Calculated results with some random noise added

We ran approximate HSE06 on the Ga_Al-Hf_Al pair in θ-Al2O3 [C2/m] and found that its ε(+1/-1) above the valence band maximum is 4.94 eV.

When a complex of silicon in place of one carbon atom and a N_i interstitial in 4H-SiC [P63mc] is calculated with approximate HSE06 (remark: Si_C–N_i can rearrange into a lower defect), the ε(+1/-1) − E_V is 2.06 eV.